Estimates for ideal, clean interfaces

Al3Sc(111) on CaO(001) (rock salt structure) | surrogate r2SCAN+rVV10 (remark: this method failed a lab check: a work of adhesion's change between two substrates) | work of separation 0.75 J/m²
Pnma PtSi(101) on P-6m2 LiPd(10-11) | surrogate r2SCAN+rVV10 | work of separation 2.6 J/m²
Pmmn RuB2(100) on Im-3m Cr(100) | surrogate r2SCAN+rVV10 | work of separation 4.31 J/m²
film of fcc Cu (110) on L12 ScRh3 (100) | surrogate r2SCAN+rVV10 | work of separation 3.66 J/m²